## Ra4Te3 [R-3m]
ML-r2SCAN+rVV10 results
permittivity at 633 nm (ε1): 4.2

## AuZn2LaGe [I4mm]
ML-r2SCAN meta-GGA results
permittivity at 633 nm (ε1): 3.0

## Mg2Al2Si [C2/c]
ML-r2SCAN meta-GGA results
permittivity at 633 nm (ε1): -17.8

## Mg4SnB2 [R3m]
ML-r2SCAN meta-GGA results
permittivity at 633 nm (ε1): -15.0

## Zn3W3C [Fd-3m]
ML-r2SCAN meta-GGA results
permittivity at 633 nm (ε1): 5.1

## Sc4Te3 [C2/m]
ML-r2SCAN meta-GGA results
permittivity at 633 nm (ε1): -0.5

## In3Pt5 [Cmmm]
ML-r2SCAN meta-GGA results
permittivity at 633 nm (ε1): -1.0

## Au8Mg2Ce [C2/m]
ML-r2SCAN meta-GGA results
permittivity at 633 nm (ε1): -12.3